At the ML-r2SCAN+rVV10 level, bilayer Ta2CuS4 (remark: this method failed a lab check) shows a separation energy per unit area of 0.400 J m⁻².

At the ML-r2SCAN with HSE06 band edges level, an O_i center in WONI in C2/c, no. 15 (remark: further charges may be stable) shows a (+/0) CTL above the VBM of 0.34 eV.

At the ML-r2SCAN+U level, MnO(SO4) in C2/c, no. 15 shows a bulk modulus of 91 GPa.

At the ML-r2SCAN level, the BeZr–alumina interface, with 7 interfacial O atoms per nm² (remark: a learned potential made the glass) shows an unrelaxed W_ad of 2.41 J m⁻².

According to ML-r2SCAN with HSE06 band edges, a Fe_Zn center in ordered ZnTe0.5S0.5 in Cm, no. 8 (remark: further charges may be stable) has a (0/-) CTL above the VBM of 1.89 eV.

At the ML-r2SCAN level, the (11-22) face of BaRu2Ga9 in P6/mmm, no. 191 shows a vacuum work function of 3.95 eV.

At the ML-r2SCAN level, chlorine in tungsten at 900 K shows a Gibbs energy of GB segregation of -2.76 eV.

According to ML-r2SCAN+rVV10, a film of cubic rubidium hydride (110) on hexagonal beryllium oxide (10-10) (remark: this method failed a lab check) has a work of separation per unit area of 0.85 J m⁻².